Within ML-DFT-r2SCAN, a (01-12)-oriented surface of Li8PuO6 (lithium plutonium oxide) (space group No. 148) (from the bulk band edges) is found to have an ionization energy of 3.34 eV.
Within ML-DFT-HSE06, a (11-20)-oriented surface of KAgNpBr6 (potassium silver neptunium bromide) (space group No. 163) (from the bulk band edges) is found to have an ionization energy of 7.09 eV.
The (11-26) surface of LaHf4Sn3SbO14 (space group R-3) (from the bulk band edges) was studied in ML-DFT-r2SCAN, where its ionization energy equals 5.02 eV.
A (11-20)-oriented surface of Ni3Cd2GeTe2P2O18 (space group No. 149) (from the bulk band edges) was studied in ML-r²SCAN+U, where its ionization energy equals 7.78 eV.
A (01-12)-oriented surface of CuAlO2 (copper aluminum oxide) (space group No. 166) (from the bulk band edges) was studied in ML-DFT-HSE06, where its ionization energy equals 5.71 eV.
The (100) surface of CsInSb4 (space group C2) (from the bulk band edges) was studied in ML-DFT-HSE06, where its ionization energy equals 3.81 eV.
Within ML-DFT-r2SCAN, a (001)-oriented surface of Sn2AlBeNa3O8 (space group No. 18) (from the bulk band edges) is found to have an ionization energy of 5.60 eV.
A (11-20)-oriented surface of RbIO3 (space group No. 160) (from the bulk band edges) was studied in ML-DFT-r2SCAN, where its ionization energy equals 6.23 eV.